Rough figures, taken from calculations and perturbed at random.

Using approximate hybrid DFT (HSE06), we find that the barrier to migration in the [0 0 1] direction for Cu hopping between interstitial positions in trigonal GeO2 (#152, α-quartz, +2 charge state, unpaired electrons: 1) is 0.7 eV.
Entry for vanadium hopping between interstitial positions in monoclinic Al2O3 (#12, θ-phase, +3 charge state, unpaired electrons: 2): approximate DFT (r2SCAN) barrier to migration in the [0 1 0] direction = 1.12 eV.
If approximate hybrid DFT (HSE06) is used for Ta hopping between interstitial positions in cubic Ge (#227, diamond-cubic, +1 charge state, unpaired electrons: 2), the resulting 3D migration energy barrier Em is 0.81 eV.
Property: 3D migration energy barrier Em; system: Co hopping between interstitial positions in cubic C (#227, diamond-cubic, neutral, unpaired electrons: 1); approximate hybrid DFT (HSE06) value: 1.2 eV.
For a system consisting of Mg migration by the vacancy mechanism in YOF (R-3m, rhombohedral, on Y's site, paired with a vacancy of Y, charge -4) (remark: 1 of the search's elastic bands or relaxations gave no result, which could hide a lower path; The guest and the vacancy have formal charges of one sign, so they may repel, and be kept together only by the definition), the approximate hybrid DFT (HSE06) migration energy in the (0 0 1) plane is 2.33 eV.
The predicted 3D migration energy barrier Em for B hopping between interstitial positions in cubic AlAs (#216, zinc-blende, -1 charge state), using approximate DFT (r2SCAN), is about 0.49 eV.
Modelling Cu hopping between interstitial positions in orthorhombic Si2N2O (#36, orthorhombic, neutral, unpaired electrons: 1) with approximate DFT (r2SCAN), one finds that the barrier to migration in the [0 0 1] direction is about 0.05 eV.
For F hopping between interstitial positions in hexagonal WS2 (#194, bulk 2H, -1 charge state) (remark: r2SCAN's barrier changed by -0.12 eV from the smaller supercell to the larger, so it may not be converged in the cell's size), the migration energy in the (0 0 1) plane expected from approximate DFT (r2SCAN) is about 1.2 eV.
